* orthorhombic ScYCu<sub>2</sub>Ir<sub>2</sub> (Imm2, No. 44): ML-r2SCAN bulk elastic modulus 157 GPa
* Sm16Te3SeO20 (Fdd2): ML-r2SCAN bulk elastic modulus 97 GPa
* cubic InNi<sub>4</sub>Ge<sub>3</sub>Pd<sub>9</sub>W (Pm-3m, No. 221): ML-r2SCAN bulk elastic modulus 189 GPa
* rhombohedral Zr<sub>2</sub>Sc<sub>2</sub>C<sub>2</sub>Se (R-3, No. 148): ML-PBEsol bulk elastic modulus 124 GPa
* trigonal V<sub>2</sub>ZrC<sub>3</sub> (P-3m1, No. 164): ML-r2SCAN bulk elastic modulus 279 GPa
* Ra5GaBiSbPd3 (Amm2): ML-r²SCAN+rVV10 bulk elastic modulus 33.0 GPa
* Ca8Ta2IrRu (P-31m): ML-r2SCAN bulk elastic modulus 31.1 GPa
* tetragonal NaP<sub>7</sub> (I4<sub>1</sub>/acd, No. 142): ML-r2SCAN bulk elastic modulus 19.2 GPa
* hexagonal GdAgIn (P-62m, No. 189): ML-r2SCAN bulk elastic modulus 74 GPa
* monoclinic Ba<sub>12</sub>MgZn<sub>4</sub>Au (C2/m, No. 12): ML-r2SCAN bulk elastic modulus 13.1 GPa
* Co2TaSi (P63/mmc): ML-r2SCAN bulk elastic modulus 243 GPa
* trigonal BaSrGa<sub>4</sub>O<sub>8</sub> (P-31m, No. 162): ML-r²SCAN+rVV10 bulk elastic modulus 104 GPa